Calculated results with some random noise added

wurtzite GaN (space group P63mc), In at a site normally held by Ga and In occupying one Ga site side by side / approximate HSE06 / Fermi-level-dependent binding energy at the conduction band's bottom -0.1 eV